Rough figures, taken from calculations and perturbed at random.

For interstitial manganese diffusion in rhombohedral LiTaO3 (doubly positive, unpaired electrons: 5), the migration barrier for 3D diffusion at the approximate DFT (r2SCAN) level of theory is 2.33 eV.
We consider a-Ti0.50(Si,Ge)0.50/Si0.5Ge0.5 interface model 10 with In_Ge in plane 4 (site 3, first shell of 2 Ge and 2 Si), for which the approximate r²SCAN (VASP, unrelaxed, k points: 2, spin orbit: False) bulk-to-site segregation energy is about -0.23 eV.
For H as an interstitial at the interface of GaP on Si(001) (1.69×10¹⁴ per cm²), the approximate hybrid DFT (HSE06) segregation energy from bulk Si is about -0.1 eV.
When the (Te_{As}–Zn_{Ga}) defect complex in CuAu-I ordered In0.5Ga0.5As (P-4m2, long-range-ordered alloy) is treated with approximate hybrid DFT (HSE06), the pair binding energy (> 0 is attractive) for neutral defects is about 0.6 eV.
The approximate hybrid DFT (HSE06) E(dopant in Al0.25Ga0.75N) − E(dopant in GaN) for Al- or Ga-site B at the Al0.25Ga0.75N-on-GaN(0001) interface (2.85×10¹⁴ cm⁻²) is -0.17 eV.
Next is Ag in the Co matrix (T = 900 K), where approximate DFT (r2SCAN) puts the segregation free energy at grain boundaries (ΔF_seg) at about -0.67 eV.
The table lists the approximate r²SCAN+rVV10 with HSE06 band edges conduction band discontinuity ΔE_c (positive if higher in PtSeTe) for a PtSeTe/HfSSe van der Waals heterostructure (remark: unreliable, as it has next to no gap) as about 1.29 eV.
With the approximate r²SCAN+rVV10 with HSE06 band edges functional, the Schottky barrier Φ_p for the Pb(100)–monolayer SnO interface (remark: this method failed a lab check: a barrier's change between two contacts, against spectra) works out to about 2.6 eV.
Turning to interstitial palladium diffusion in tetragonal SnO (net charge 0), the approximate DFT (r2SCAN) activation barrier for 3D migration (upper bound) amounts to 2.2 eV.
The approximate r²SCAN (VASP, relaxed) change in electron Schottky barrier height for Se-doped a-Ti0.33Si0.67/Si contact sample 2 (dopant on Si site 3, layer 1, coordination: 2 Ti + 4 Si) is about 0.1 eV.
